Approximate values from a learned model for known or invented materials (not first-principles results)

amorphous SiO$_{2}$/HfO$_{2}$ interface modified by an oxide layer of 75 at.% Be and 25 at.% P on a cation basis; ML-DFT-r2SCAN (remark: a learned potential made the glass; this method failed a lab check; the HfO2 is largely crystalline); threshold shift: 0.02 V
amorphous SiO$_{2}$/HfO$_{2}$ interface modified by an oxide layer of 75 at.% Na and 25 at.% Gd on a cation basis; ML-DFT-r2SCAN (remark: a learned potential made the glass; this method failed a lab check; the HfO2 is largely crystalline); threshold shift: -1.35 V
amorphous SiO2/HfO2 with an oxide layer of 50% Na and 50% V; ML-DFT-r2SCAN (remark: a learned potential made the glass; this method failed a lab check; the HfO2 is largely crystalline); threshold shift: -1.10 V
amorphous SiO2/HfO2 with an oxide layer of W, at 10.9×10¹⁴ cations/cm²; ML-DFT-r2SCAN (remark: a learned potential made the glass; this method failed a lab check; the HfO2 is largely crystalline); threshold shift: -0.22 V